- glassy Si-Se-As (23 at.% Se and 17 at.% As, balance Si): ML-r²SCAN+rVV10 (remark: a learned potential made the glass) Young's modulus 54 GPa
- glassy aluminum hafnium silicon oxide (Al0.75Hf0.15Si0.1O1.625): ML-r²SCAN+rVV10 (remark: a learned potential made the glass) Young's modulus 148 GPa
- amorphous Sb32Ge14Se40S14: ML-r²SCAN+rVV10 (remark: a learned potential made the glass) Young's modulus 20.8 GPa
- amorphous Sb31As16Se53: ML-r²SCAN+rVV10 (remark: a learned potential made the glass) Young's modulus 18.8 GPa
- glassy tellurium aluminum hafnium oxide (Te0.65Al0.25Hf0.1O1.875): ML-r²SCAN+rVV10 (remark: a learned potential made the glass) Young's modulus 58 GPa
- amorphous Si55Y35Ca10 oxide: ML-r²SCAN+rVV10 (remark: a learned potential made the glass) Young's modulus 85 GPa
- glassy bismuth niobium germanium aluminum oxide (Bi0.61Nb0.18Ge0.14Al0.07O1.75): ML-r²SCAN+rVV10 (remark: a learned potential made the glass) Young's modulus 55 GPa
- glassy tantalum bismuth silicon oxide (Ta0.44Bi0.36Si0.2O2.04): ML-r²SCAN+rVV10 (remark: a learned potential made the glass) Young's modulus 68 GPa
- glassy Te-S-Ag (36 at.% S and 17 at.% Ag, balance Te): ML-r²SCAN+rVV10 (remark: a learned potential made the glass) Young's modulus 26.1 GPa
- glassy Si36.9Al3.7O19.6N39.8: ML-r²SCAN+rVV10 (remark: a learned potential made the glass) Young's modulus 202 GPa
- glassy Te-Ga-Sb (40 at.% Ga and 18 at.% Sb, balance Te): ML-r²SCAN+rVV10 (remark: a learned potential made the glass) Young's modulus 37.1 GPa
- glassy Ge/Zr-doped SiO2 (14 cation % Ge and 5 cation % Zr): ML-r²SCAN+rVV10 (remark: a learned potential made the glass) Young's modulus 63 GPa
- glassy Ni-N-W (29 at.% N and 7 at.% W, balance Ni): ML-r2SCAN meta-GGA (remark: a learned potential made the glass; the modulus is about 15% above a fully relaxed glass's) Young's modulus 120 GPa
- glassy Si0.779B0.221:H (32 at.% H, mass density 2.089 g cm⁻³): ML-r²SCAN+rVV10 (remark: a learned potential made the glass) Young's modulus 88 GPa
- glassy (B0.63Al0.21Sc0.16)2O3: ML-r²SCAN+rVV10 (remark: a learned potential made the glass) Young's modulus 67 GPa
- glassy S-Ge-W (25 at.% Ge and 5 at.% W, balance S): ML-r²SCAN+rVV10 (remark: a learned potential made the glass) Young's modulus 13.8 GPa